Estimates, from a fitted model

# ML-estimated thermal conductivity [W/(m K)]; ML-estimated volume per atom [Å³ per atom]; ML-estimated modulus of compression [GPa]; ML-estimated melting point [K]
Na0.06Cs0.44CoO2 is 2.77 15.11 53 1234
Mg<sub>2</sub>ZnS<sub>3</sub> (magnesium zinc sulfide) is 4.63 21.4 63 1634
Ag<sub>2</sub>Mo<sub>2</sub>PdO<sub>7</sub> (silver molybdenum palladium oxide) is 1.31 13.91 65 1032
Ba6Na6Ru3B2O18 is 1.55 14.60 70 1357
AlRbS<sub>2</sub> (aluminum rubidium sulfide) is 1.66 27.2 25 1269
KCr<sub>1.3</sub>Sn<sub>0.7</sub>S<sub>4</sub> (potassium chromium tin sulfide) is 1.37 22.8 37 1186
La<sub>5</sub>Dy<sub>3</sub>O<sub>12</sub> (lanthanum dysprosium oxide) [P1, no. 1] is 3.37 16.73 130 2473
PdAs<sub>2</sub>S<sub>6</sub> is 7.5 21.3 23 732
Zr<sub>2</sub>Al<sub>3</sub>P<sub>7</sub>S<sub>23</sub> is 1.99 24.2 19 997
BaMg<sub>2</sub>As<sub>2</sub> (barium magnesium arsenide) is 4.95 26.9 45 1770
Cu<sub>3</sub>InS<sub>4</sub> (copper indium sulfide) [Pmn2<sub>1</sub>, no. 31] is 7.1 19.31 78 1151
YAsSe4 is 1.56 26.1 39 1093
Fe1.84Co0.16NiS4 is 3.49 15.64 80 1199
Zn<sub>4</sub>Cd<sub>2</sub>GeS<sub>8</sub> is 2.05 21.4 58 1379
Ag3SeH is 1.05 16.76 56 836
Cu3TiS3.75Se0.25 is 2.95 19.34 53 1293
HoMo<sub>6</sub>Se<sub>8</sub> (holmium molybdenum selenide) is 1.41 20.2 80 1591
Ho<sub>3</sub>PO<sub>7</sub> is 1.99 12.52 150 2187
SrMg<sub>2</sub>P<sub>2</sub> (strontium magnesium phosphide) is 6.9 23.2 55 1838
B0.2Si0.8 is 27.9 15.96 120 1310
Zr<sub>2</sub>Zn<sub>3</sub>P<sub>3</sub>S<sub>15</sub> is 1.49 22.7 29 1171
ZnGaSbSe [R3m] is 7.0 25.6 60 1270
Ca<sub>5</sub>Ga<sub>2</sub>Sb<sub>6</sub> (calcium gallium antimonide) is 1.38 28.9 44 1291
Co<sub>2</sub>O<sub>3</sub> (cobalt(III) oxide) is 17.2 8.95 240 1777